Surrogate-model predictions

At the ML-r2SCAN level, C on interstitial sites with charge 0 in SnO (space group P4/nmm) (tetragonal) shows a migration energy of 1.38 eV.
According to estimated HSE06, a complex of substitutional Si on the O site and a single N atom replacing O at nearest-neighbour separation in crystalline InGaZnO4, with Ga and Zn ordered in rows has a neutral-state association energy of 1.35 eV.
According to estimated HSE06, the nearest-neighbour pair of substitutional Sr on the Zn site and interstitial H in cubic ZnTe has a binding energy of the +1 complex of 0.28 eV.
According to estimated HSE06, a complex of tungsten on the gallium site and a Zn_Ga substitution in β-Ga2O3 (space group C2/m) (remark: shallow levels aren't counted) has a transition level above valence band (+2/+1) of 2.21 eV.